Estimates, from a fitted model

For each compound: ML-estimated highest zone-centre phonon frequency [cm⁻¹]; ML-estimated linear thermal expansion coefficient [10⁻⁶/K]
Yb2Se2.97O0.03 | 198 13.4
PtSe2Cl | 276 17.1
MnTi2O5 | 750 8.3
RbNaF3 | 392 32.5
Ga1.6In0.4Se3 | 296 9.9
SrZn3O4 | 626 10.0
K2LiMnC6F6 | 1490 23.0
Dy2CuSi3 | 381 11.4